ML-r2SCAN+rVV10 gives Mg15MnS16 [Im-3m] a ZPE of 43 meV/atom.

ML-r²SCAN predicts that In₃B₃As₂O₁₂ [#2] has a ZPE of 88 meV/atom.

ML-r²SCAN predicts that Ru₂Pr₂O₇ [#227] has a ZPE of 62 meV/atom.

ML-r²SCAN predicts that TmKO₂ [#166] has a ZPE of 49 meV/atom.

ML-r²SCAN gives Au₃Ti [#194] a ZPE of 22 meV/atom.

ML-r2SCAN+U predicts that MoTiAlO₆ [#102] has a ZPE of 78 meV/atom.

ML-r²SCAN gives HfZn₂GeO₆ [#2] a ZPE of 67 meV/atom.

ML-r2SCAN+rVV10 predicts that GeTe₂ [#122] has a ZPE of 22 meV/atom.